Surrogate-model predictions

indium gallium zinc oxide (P2/m, monoclinic), vacancy–Sc complex (V(Zn)–Sc(Zn)), ordered alloy / ML-HSE06 (remark: shallow levels aren't counted) / (2+/+) charge transition level above the VBM: 0.79 eV
quartz (silicon(IV) oxide) (P3221, trigonal), H–Al complex (H(i)–Al(Si)) / ML-predicted HSE06 / Eb (Fermi energy at the valence band edge, positive if bound): 0.33 eV